Machine-learning estimates, not calculations

At the surrogate HSE06 level, a defect pair of Sn replacing C and Ti replacing Si (Sn_C–Ti_Si) in 4H-silicon carbide shows a binding energy (positive if they attract) (between neutral defects) of 0.57 eV.
At the estimated HSE06 level, a defect pair of Sr replacing Hf and W replacing Hf (Sr_Hf–W_Hf) in o-hafnium oxide (Pca21, orthorhombic) shows a binding energy (positive if they attract) (Sr_Hf(-2) + W_Hf(+2) → Sr_Hf–W_Hf(0)) of 1.06 eV.